These calculated values have been blurred a little, so none is exact

When C on O's site next to C on O's site in alpha-quartz SiO2 (P3221) is calculated with approximate DFT-HSE06 (remark: C_O–C_O(-2) has rearranged away from the named sites), the (-/2-) defect level above the top of the valence band is 7.3 eV. We ran approximate DFT-HSE06 on Ti on Si's site next to interstitial H in 4H-SiC (P63mc) and found that its binding energy of the complex for p-type limit, EF = Ev (energy cost of separating the pair) is 0.8 eV. We ran approximate DFT-HSE06 on a Be-on-Ga substitution adjacent to an In-on-Ga substitution (BeGa–InGa) in β-gallium oxide and found that its binding energy of the complex for n-type limit, EF = Ec (energy cost of separating the pair) is 0.06 eV. When a B substitutional adjacent to an interstitial Fe atom (B_{Si}–Feᵢ) in diamond cubic silicon (Fd3̄m) is calculated with approximate DFT-HSE06, the binding energy of the complex for n-type limit, EF = Ec (energy cost of separating the pair) is 0.18 eV. We ran approximate DFT-HSE06 on a Ga-on-Al substitution adjacent to an interstitial H atom (Ga_{Al}–Hᵢ) in w-aluminum nitride and found that its binding energy of the complex for Ga_{Al}× + Hᵢ• → (Ga_{Al}–Hᵢ)• (energy cost of separating the pair) is 0.28 eV. When a F-on-O substitution adjacent to an Y-on-Hf substitution (FO–YHf) in o-hafnium oxide (Pca2₁) is calculated with approximate DFT-HSE06, the (+/0) defect level below the bottom of the conduction band is 5.63 eV. When a Ga-on-Zr substitution adjacent to an O monovacancy (GaZr–VO) in m-zirconia is calculated with approximate DFT-HSE06, the (-/2-) defect level above the top of the valence band is 4.91 eV. When a C-on-O substitution adjacent to a Si-on-In substitution (CO–SiIn) in bixbyite indium oxide (Ia3̄) is calculated with approximate DFT-HSE06 (remark: C_O–Si_In(+3) has rearranged away from the named sites), the binding energy of the complex for C_{O}•• + Si_{In}• → (C_{O}–Si_{In})••• (energy cost of separating the pair) is 1.38 eV. When a Ga monovacancy adjacent to an interstitial H atom (V_{Ga}–Hᵢ) in wurtzite gallium nitride is calculated with approximate DFT-HSE06, the binding energy of the complex for n-type limit, EF = Ec (energy cost of separating the pair) is 3.62 eV. When a N-on-O substitution adjacent to an Y-on-Zr substitution (NO–YZr) in monoclinic ordered Hf₀.₅Zr₀.₅O₂ (Pc) (chemically ordered alloy) is calculated with approximate DFT-HSE06, the binding energy of the complex for N_{O}•••• + Y_{Zr}′ → (N_{O}–Y_{Zr})••• (energy cost of separating the pair) is 1.02 eV. When a Ga-on-Al substitution adjacent to a N-on-O substitution (GaAl–NO) in α-alumina (R3̄c) is calculated with approximate DFT-HSE06, the (0/-) defect level above the top of the valence band is 2.8 eV. We ran approximate DFT-HSE06 on a Sc-on-Mg substitution adjacent to a Sc-on-Mg substitution (ScMg–ScMg) in rock-salt magnesium oxide and found that its binding energy of the complex for n-type limit, EF = Ec (energy cost of separating the pair) is 0.88 eV. We ran approximate DFT-HSE06 on a Hf-on-In substitution adjacent to a W-on-In substitution (HfIn–WIn) in monoclinic IGZO (InGaZnO₄) (P2/m) (chemically ordered alloy) and found that its binding energy of the complex for Hf_{In}• + W_{In}•• → (Hf_{In}–W_{In})••• (energy cost of separating the pair) is -0.45 eV. When N on O's site next to Si on Ge's site in rutile GeO2 (P42/mnm) is calculated with approximate DFT-HSE06, the binding energy of the complex for N_{O}′ + Si_{Ge}× → (N_{O}–Si_{Ge})′ (energy cost of separating the pair) is -0.38 eV. When a N-on-S substitution adjacent to a S monovacancy (NS–VS) in 2H-tungsten disulfide is calculated with approximate DFT-HSE06, the (0/-) defect level above the top of the valence band is 0.48 eV. When Al on Sc's site next to interstitial H in cubic Sc2O3 (Ia-3) is calculated with approximate DFT-HSE06 (remark: Al_Sc–H_i(-1) is lower with its parts further apart), the (+/-) defect level above the top of the valence band is 4.56 eV.